1. Ra7SrTi8O24 (I4mm), (100) surface: ML-DFT (r2SCAN) surface energy σ 1.09 J m-2
2. RuZn3/O-terminated diamond(111): ML-DFT (r2SCAN) energy per unit interface area -2.81 J m-2
3. non-crystalline Si0.83Ta0.17O2.085: an ML model of a learned potential density 3.02 g/cm³
4. Zr(BH4)4 (P-43m): ML-r2SCAN+rVV10 (remark: without LO-TO splitting) maximum zone-center phonon frequency (no LO-TO splitting) 2702 1/cm
5. Y2Rh2O (P4/mmm): ML-r2SCAN+rVV10 modulus of rigidity (G) 47.9 GPa
6. BaHo2NiO5 (Immm): ML-r2SCAN+U, with HSE06's ε∞ total (electronic + ionic) dielectric constant 21.8
7. Sr2C(10-12) (P-3m1, no. 164): ML-r2SCAN+D4 WF 2.52 eV
8. Pnma PtSi(100) on Pmc21 ScAlN2(100) [wurtzite (11-20)]: ML-r2SCAN+rVV10 (remark: this method failed a lab check) work of separation 2.64 J m-2
9. CaGeSe2 (P-4n2), (102) surface: ML-r2SCAN+D4 surface energy σ 0.42 J m-2
10. Rh3Sn15Ni2 (P-1, no. 2): ML-hybrid DFT (HSE06) predicted E_g 0.00 eV
11. Ag4B2Te4MoO16(001) (C2/c, no. 15): ML-r2SCAN+U ionization energy 5.70 eV
12. Sr3GeO (Pm-3m), (100) surface: ML-DFT (r2SCAN) surface energy σ 0.76 J m-2
13. InIr2Sm2(211) (P4/mbm, no. 127): ML-DFT (r2SCAN) surface energy σ 1.14 J m-2
14. Sn (Fd-3m), dilute S solute: ML-DFT (r2SCAN) solution energy relative to the elemental solute 0.26 eV
15. thortveitite-type Sc2Si2O7(110)–CuZn(110) interface: ML-r2SCAN+rVV10 with HSE06 band edges electron barrier height 1.94 eV
16. AuMgCa(001) (C2/m, no. 12): ML-DFT (r2SCAN) ΔE_H* (r2SCAN) -0.39 eV